Estimated by a model fitted to DFT

{"formula": "baddeleyite-type hafnia", "case": "F_O–Nb_Hf", "xc": "ML-estimated hybrid DFT (HSE06)", "remark": "shallow levels aren't counted", "transition level above valence band (+2/+1) [eV]": 3.39}